ML-DFT-PBEsol gives the (001) surface of Sc5AsP4 (I4/m) a surface formation energy of 0.9 J/m2.